# Surrogate-model predictions

With ML-r²SCAN+rVV10, we obtain for amorphous 25Al2O3–43.7SiO2–31.2BaO (mol%) (remark: a learned potential made the glass) a density of 3.48 g/cm3.
With ML-r²SCAN+rVV10, we obtain for LaInBi2 (P4/mmm) a ħω_p of 6.21 eV.
Calculations on tetragonal Al2IrHo (P4/mmm, No. 123) with ML-r2SCAN yield a ħω_p of 4.75 eV.
Calculations on the (01-12) rhombohedral GeSi2N4 surface (R-3, No. 148) with ML-r2SCAN yield an E_surf of 2.31 J m⁻².
Calculations on a Ni3Si(100) [Pm-3m]/NiAs(10-11) [P6_3/mmc] junction with ML-r²SCAN+rVV10 (remark: this method failed a lab check) yield an interfacial work of separation of 3.69 J m⁻².
With ML-r2SCAN, we obtain for ScRh on a GaN(000-1) substrate an interfacial energy γ of 1.29 J m⁻².
Calculations on a Zn(0001) [P6_3/mmc] contact on Al2O3(0001) [R-3c] with ML-r²SCAN+rVV10 with HSE06 band edges (remark: this method failed a lab check) yield an electron Schottky barrier of 4.49 eV.
Calculations on the WSi–a-Al2O3 interface, with 2 interfacial O atoms per nm² with ML-r2SCAN (remark: a learned potential made the glass; this method failed a lab check) yield a gate electrode EWF of 4.56 eV.
Calculations on monoclinic Nb2TiHgO8 (P2, No. 3) (temperature: 300) with ML-r2SCAN yield a r2SCAN-BTE orientationally averaged lattice thermal conductivity at 300 K in the isotopically pure limit of 2.57 W/mK.
Calculations on a Mg(0001) [P6_3/mmc] contact on Ag2O3(110) [Fdd2] with ML-r²SCAN+rVV10 with HSE06 band edges (remark: this method failed a lab check) yield an electron Schottky barrier of 0.15 eV.
With ML-r²SCAN+rVV10 with HSE06 band edges, we obtain for a TaB(001) [Cmcm] contact on MgTa2O6(100) [P4_2/mnm] (remark: this method failed a lab check) an electron Schottky barrier of 0.64 eV.
With ML-r²SCAN+rVV10, we obtain for monoclinic CaNa3Sb8 (P2/m, No. 10) (remark: without LO-TO splitting) a highest optical phonon frequency at Γ of 194 cm⁻¹.
With ML-HSE06, we obtain for Mg3In4Se9 (C2) a predicted band gap E_g of 2.14 eV.
With ML-r2SCAN, we obtain for the (100) monoclinic ZnSrF5 surface (C2/c, No. 15) an ionization energy of 8.36 eV.
With ML-r²SCAN with hybrid band edges, we obtain for amorphous Nb2Si2O9 on monolayer MoS2 (remark: a learned potential made the glass; this method failed a lab check) an E_c(Nb2Si2O9) - E_c(MoS2) of 0.86 eV.
With ML-HSE06, we obtain for a silver vacancy (V(Ag)) in orthorhombic SnAg2Te2S (Cmc2_1, No. 36) (remark: further charges may be stable) a transition level ε(0/-) measured from the VBM of 0.06 eV.